Estimates, from a fitted model

# ML-estimated bulk modulus B [gigapascals]; ML-estimated highest phonon frequency [meV]; ML-estimated tensile modulus [gigapascals]; ML-estimated formation enthalpy [eV/atom]; ML-estimated T_m [K]
MnCrP, 141 50 250 -0.56 1590
AuS, 34.7 43 36 -0.04 858
Ca(RuSb3)4, 100 30 130 -0.32 1361
RbYb0.02Eu0.98Fe4As4, 49.7 38 79 -0.50 1372
Ni3Mo3N, 307 69 330 -0.22 1644
Pt2O (Fd-3m), 228 61 120 -0.10 1493
Hf0.8Zr0.2Au3, 164 22 140 -0.53 1696
Li6Re2O7, 85 94 140 -2.0 1402
Cr1.84Ti0.16GeC, 175 82 220 -0.20 1598
Mg0.16Fe0.84O, 157 68 150 -1.7 1717
CaNi2O2, 114 72 130 -1.6 1594
Cu6As10O31, 70 110 120 -1.3 1167
HoGeSbS4, 38.6 46 54 -1.0 1160
Ge(Mo3S4)2, 85 55 90 -0.71 1513
Co3Mn4, 133 38 200 -0.12 1492
Ti0.09V0.91FeSb, 119 39 150 -0.25 1526
Ni4P5, 150 55 190 -0.46 1196
Mg0.41Tl1.59Fe2O7, 154 85 140 -1.3 1249
Ga2HgTe4 (I-4), 32.4 27 47 -0.38 1000
BaCuPF, 69 37 90 -1.9 1374
WRePt (P6_3/mmc), 339 24 440 -0.22 2647
Sc0.62Hf0.38F3.4, 71 82 120 -4.1 1531
Sc2.01SiO4.43IH, 64 240 80 -2.9 1457
RbAlH4 (Pnma), 9.9 230 15 -0.28 491